## InIrRhNb (space group I-4m2)
ML-DFT-r2SCAN results
shear modulus: 86 GPa